Estimated by a model fitted to DFT

According to ML-estimated HSE06, the Ge_Sc-Ge_Sc pair in bixbyite Sc2O3 has an energy gain upon Ge_Sc(-1) + Ge_Sc(-1) → Ge_Sc–Ge_Sc(-2) of 0.16 eV.
At the ML-HSE06 level, Sc substituting for Si and a vacancy on the Si sublattice on neighbouring sites in low quartz (SiO2) shows a charge-conserving binding energy for Sc_Si(+1) + v_Si(0) → Sc_Si–v_Si(+1) of 3.63 eV.
At the estimated HSE06 level, a nearest-neighbor pair of Ti at a Si site and S on the Si site in 4H-SiC shows a neutral binding energy of 0.53 eV.
According to estimated HSE06, silver at a gallium site next to interstitial hydrogen in wurtzite GaN has a pair binding energy (Ag_Ga(-2) + H_i(+1) → Ag_Ga–H_i(-1)) of 2.08 eV.
At the ML-estimated HSE06 level, the K-on-W substitution in the first coordination shell of Sc at a site normally held by W in 2H-WSe2 (space group P63/mmc) shows a binding energy, neutral complex from neutral partners of 1.74 eV.
At the ML-estimated HSE06 level, a complex of Mo on the Ga site and substitutional N on the O sublattice in β-Ga2O3 shows a fixed-charge binding energy for Mo_Ga(+1) + N_O(0) → Mo_Ga–N_O(+1) of 0.98 eV.
At the ML-HSE06 level, the 1NN complex of a single W atom replacing Hf with Y substituting for Hf in HfO2 (space group Pca21) shows a binding energy (attraction positive) for W_Hf(+2) + Y_Hf(-1) → W_Hf–Y_Hf(+1) of 0.48 eV.
At the ML-estimated HSE06 level, a complex of Bi in place of one Si atom and an extra, interstitial Cl atom in diamond cubic Si shows a reaction energy gain for Bi_Si(+1) + Cl_i(+1) → Bi_Si–Cl_i(+2) of -0.37 eV.
At the ML-estimated HSE06 level, a Li atom at an interstitial site beside O replacing a Ge atom in diamond-cubic Ge (space group Fd-3m) shows a binding energy (positive if they attract) (O_Ge(-1) + Li_i(+1) → O_Ge–Li_i(0)) of 1.1 eV.
According to ML-HSE06, chlorine substituting for phosphorus next to iron replacing a gallium atom in zinc-blende GaP has a stabilization energy of the pair in Cl_P(+1) + Fe_Ga(-1) → Cl_P–Fe_Ga(0) of 1 eV.
According to surrogate HSE06, Cl in place of one Sb atom next to a Cl_Sb substitution in zinc-blende GaSb has a binding energy (positive if they attract) (Cl_Sb(0) + Cl_Sb(+1) → Cl_Sb–Cl_Sb(+1)) of 0.73 eV.
According to estimated HSE06, B on Zr's site next to W on Zr's site in Hf0.5Zr0.5O2 in hafnia's polar orthorhombic form, with Hf and Zr in alternate (001) planes has a complex binding energy, B_Zr(+1) + W_Zr(+2) → B_Zr–W_Zr(+3) of 0.37 eV.